A fitted model's guesses for known or invented materials (not first-principles results).

| compound | space group | functional | static dielectric constant |
|---|---|---|---|
| KMn(CO3)F | P-6c2 | ML-r2SCAN+U and HSE06 | 7.1 |